Estimates for ideal, clean interfaces

P63/mmc Ti2GaC(0001) on Pa-3 PdSb2(111); ML-r2SCAN+rVV10; work of separation per unit area 3.45 J/m^2